Approximate values: calculated results with some random noise added.

The table lists the approximate r2SCAN meta-GGA ΔE_seg per defect for a Σ19(331) grain boundary in Cu with C in hole 1 as -0.56 eV.
In the approximate HSE06 hybrid DFT description of the Al-vacancy pair (Al_Ga–V_Zn) in monoclinic indium gallium zinc oxide (P2/m, ordered alloy) (remark: the host may rearrange around Al_Ga–v_Zn(0); Al_Ga–v_Zn can rearrange into a lower defect; the host may rearrange around v_Zn(0)), the binding energy Eb (neutral pair from neutral constituents, positive = bound) is -0.11 eV.
Next is the Cu–vacancy pair moving on the W sublattice in wolfram, where approximate r2SCAN meta-GGA puts the E_bind of the vacancy-impurity complex (attractive if > 0) at about 0.3 eV.
With the approximate r²SCAN with HSE06 band edges functional, the EF − Ev at the interface for Ga2AsP(001) contacted by NbPtSi (remark: this method failed its lab check) works out to about 0.5 eV.
Using approximate r²SCAN+rVV10 with HSE06 band edges, we find that the ΔEc (As2Se3 relative to CdZnTe2) for an As2Se3(010) (P2_1/c)/CdZnTe2(112) (P-4m2) [zincblende (110)] junction is about 0.06 eV.
The approximate r2SCAN meta-GGA value of the highest saddle-point energy for solute jumps for Mo migration by the vacancy mechanism in NiSi2 (Fm-3m, fluorite-type, on Ni's site, paired with a vacancy of Ni) (remark: In r2SCAN the search met a form with two or more host atoms on other elements' sites, 2.7 eV under the path's top; The r2SCAN search in 96 sites also met a path whose top is at only about 2.5 eV) is about 3.38 eV.
If approximate r2SCAN meta-GGA is used for the Si0.5Ge0.5/Si(111) heterojunction with Se on an interfacial Ge or Si site (areal density 0.65 × 10¹⁴ cm⁻²) (remark: the alloy is an ordered stand-in), the resulting bulk-to-interface segregation energy ΔE_seg (Si0.5Ge0.5 bulk reference) is about 0.0 eV.
The work of separation that approximate r²SCAN+rVV10 assigns to the C(0001) (P6_3/mmc)/BiOI(001) (P4/nmm) interface (remark: this method failed a lab check: work of separation) is 0.2 J/m^2.
Method: approximate r²SCAN+rVV10 with HSE06 band edges; property: ΔEv (MgPdF6 relative to TaON); structure: a MgPdF6(01-12) (R-3)/TaON(100) (P2_1/c) junction; value: -2.10 eV.
If approximate r²SCAN+rVV10 with HSE06 band edges is used for a NbRuSb(100) (F-43m)/GdInO3(10-10) (P6_3cm) junction (remark: 4f levels left out), the resulting ΔEv (NbRuSb relative to GdInO3) is 2.92 eV.
As for the N-vacancy pair (N_O–V_In) in cubic diindium trioxide, the metastable E(4+/3+) - E_VBM with approximate HSE06 hybrid DFT comes out at 1.76 eV.
The table lists the approximate HSE06 hybrid DFT binding energy Eb (neutral pair from neutral constituents, positive = bound) for Cl on S's site next to Cl on S's site in zinc-blende ZnS (F-43m) (remark: the host may rearrange around Cl_S–Cl_S(0)) as 1.1 eV.
